Estimates, from a fitted model

Table. ML-estimated fundamental band gap [eV].
ZnH1.99K0.01O2: 5.02
Ca<sub>2</sub>MnMoO<sub>6</sub>: 1.48
TlPS<sub>4</sub> (P-1, triclinic): 2.42
B<sub>0.16</sub>In<sub>0.84</sub>Sb: 0.23
Eu<sub>1.84</sub>Sr<sub>0.16</sub>CrReS<sub>6</sub>: 0.66
CdCu<sub>2</sub>Sn<sub>0.32</sub>Ge<sub>0.68</sub>Se<sub>4</sub>: 1.13
Ba3AuSe3SBr: 1.69
KYO2: 6.05
NaNCu: 1.07
Hg<sub>0.7</sub>Ba<sub>0.3</sub>S: 2.02
Sr<sub>4</sub>P<sub>5.76</sub>As<sub>0.24</sub>O<sub>19</sub>: 7.25
Ba<sub>0.7</sub>Cs<sub>0.3</sub>O<sub>2</sub>: 3.95
Ge<sub>0.97</sub>Sb<sub>0.03</sub>I<sub>2</sub>: 2.14
RbP5SeO9: 4.80
YTlPdSe3: 1.00
GdGa<sub>0.85</sub>Al<sub>0.15</sub>O<sub>3</sub> (Pnma, orthorhombic): 5.57
BaAl<sub>4</sub>Te<sub>7</sub>: 2.33
AgSn<sub>0.68</sub>Bi<sub>0.32</sub>Se<sub>2</sub>: 0.57
Rb<sub>2</sub>SnI<sub>0.57</sub>Br<sub>5.43</sub>: 2.25
Sr2FeOs0.85W0.15O6: 1.22
Rb<sub>2</sub>Nb<sub>0.5</sub>Ta<sub>0.5</sub>AgS<sub>4</sub>: 2.43
As<sub>0.0442</sub>P<sub>0.0147</sub>Ge<sub>0.926</sub>Sn<sub>0.015</sub>: 0.62
CdF<sub>0.8</sub>H<sub>1.2</sub>: 3.61
NaCdP: 1.07
NaNdGeO4: 4.99
Gd<sub>4</sub>GaBiS<sub>9</sub>: 2.14
ordered Cs<sub>0.5</sub>Rb<sub>0.5</sub>Br: 6.89
Cs<sub>1.7</sub>Rb<sub>0.3</sub>PtI<sub>6</sub>: 1.28
Cu<sub>1.44</sub>Ag<sub>0.36</sub>S: 1.73
Nd3GeSb5Te10S3: 0.59
NdSi6As9: 1.05
In<sub>0.22</sub>Ga<sub>1.78</sub>HgSe<sub>4</sub>: 1.89